Estimated by a model fitted to DFT

interface between Ni(001) and ZrO2(111) (baddeleyite structure) / ML-r²SCAN+rVV10 (remark: this method failed a lab check: a work of adhesion's change between two substrates) / W_sep 1.6 J/m^2
tetragonal Ir3Si(101) grown on cubic Ta(111) / ML-r²SCAN+rVV10 / W_sep 5.7 J/m^2
orthorhombic CuTe(001) grown on hexagonal RhTe(10-11) / ML-r²SCAN+rVV10 / W_sep 0.9 J/m^2
tetragonal Mo3B2(100) grown on monoclinic Li3TaO4(001) / ML-r²SCAN+rVV10 (remark: this method failed a lab check: work of separation) / W_sep 2 J/m^2
W(100) (Pm-3n) grown on tetragonal PtS(101) / ML-r²SCAN+rVV10 (remark: this method failed a lab check: work of separation) / W_sep 3.5 J/m^2
cubic V3Si(100) grown on cubic GeTe(100) / ML-r²SCAN+rVV10 (remark: this method failed a lab check: work of separation) / W_sep 2.7 J/m^2
tetragonal Sr2Nb5O9(001) grown on orthorhombic CsPbBr3(010) / ML-r²SCAN+rVV10 (remark: this method failed a lab check: work of separation) / W_sep 0.9 J/m^2
tetragonal Hf3Ge(110) grown on trigonal Ta2C(0001) / ML-r²SCAN+rVV10 / W_sep 5 J/m^2